Estimates, from a fitted model

compound | ML-estimated energy gap [electronvolts]
CeKInS4: 2.3
SmZn₃Si₆WN₁₃: 3.3
Ba₀.₉₂Gd₀.₀₈CO₃: 5.5
Ga1.545Cu0.515Zn1.02Ge0.57Si0.41Se4: 2.0
Zn₀.₇S₀.₃₄Ga₀.₃P₀.₆₆: 2.1
Na₃Cu₃P₂O₈: 3.3
Zn₀.₉Fe₀.₁O: 3.3
AgIn₀.₉₂Sn₀.₀₈O₂: 3.0